Approximate values from a learned model for possibly hypothetical materials

monolayer GaS on Al(100); ML-r²SCAN+rVV10; work of adhesion W_adh for rigid separation: 0.3 J/m2
monolayer PtTe2 supported on As(0001); ML-r²SCAN+rVV10; work of adhesion W_adh for rigid separation: 0.3 J/m2
monolayer GaS supported on Zn(0001); ML-r²SCAN+rVV10; work of adhesion W_adh for rigid separation: 0.3 J/m2
monolayer Bi2Se3 supported on Cu(110); ML-r²SCAN+rVV10; work of adhesion W_adh for rigid separation: 1.6 J/m2
monolayer BiOBr supported on TaS2; ML-r²SCAN+rVV10; work of adhesion W_adh for rigid separation: 0.2 J/m2
monolayer ZrS2 supported on Ta2Se; ML-r²SCAN+rVV10; work of adhesion W_adh for rigid separation: 0.4 J/m2
monolayer HfSe2 on TiC(100); ML-r²SCAN+rVV10; work of adhesion W_adh for rigid separation: 0.5 J/m2
monolayer Bi2Te3 on W(100); ML-r²SCAN+rVV10; work of adhesion W_adh for rigid separation: 4.1 J/m2
monolayer MoS2 supported on NbSe2; ML-r²SCAN+rVV10; work of adhesion W_adh for rigid separation: 0.3 J/m2
monolayer BiOCl supported on VTe2; ML-r²SCAN+rVV10; work of adhesion W_adh for rigid separation: 0.2 J/m2
monolayer PtSe2 on Cr(110); ML-r²SCAN+rVV10; work of adhesion W_adh for rigid separation: 2.2 J/m2
monolayer SnSe supported on TiN(100); ML-r²SCAN+rVV10; work of adhesion W_adh for rigid separation: 0.8 J/m2
monolayer SnS2 supported on Cr(110); ML-r²SCAN+rVV10; work of adhesion W_adh for rigid separation: 7.6 J/m2
monolayer MoSSe (S side down) supported on Ta2Se; ML-r²SCAN+rVV10; work of adhesion W_adh for rigid separation: 0.4 J/m2
monolayer ZrSe2 supported on HfTe2; ML-r²SCAN+rVV10; work of adhesion W_adh for rigid separation: 0.2 J/m2
monolayer WSSe (S side down) on RhTe2; ML-r²SCAN+rVV10; work of adhesion W_adh for rigid separation: 0.3 J/m2
monolayer MoSSe (Se side down) on Ti3C2Cl2; ML-r²SCAN+rVV10; work of adhesion W_adh for rigid separation: 0.3 J/m2
monolayer SnS2 supported on Fe(110); ML-r²SCAN+rVV10; work of adhesion W_adh for rigid separation: 5.8 J/m2
monolayer Sb2Te3 supported on Ag(110); ML-r²SCAN+rVV10; work of adhesion W_adh for rigid separation: 0.9 J/m2
monolayer GaTe supported on TiSe2; ML-r²SCAN+rVV10; work of adhesion W_adh for rigid separation: 0.2 J/m2
monolayer h-BN supported on Bi(01-12); ML-r²SCAN+rVV10; work of adhesion W_adh for rigid separation: 0.3 J/m2
monolayer PbI2 supported on Fe(110); ML-r²SCAN+rVV10; work of adhesion W_adh for rigid separation: 1.3 J/m2
monolayer SnO on Sb(0001); ML-r²SCAN+rVV10; work of adhesion W_adh for rigid separation: 0.2 J/m2
monolayer arsenene supported on NbN(100); ML-r²SCAN+rVV10; work of adhesion W_adh for rigid separation: 1.4 J/m2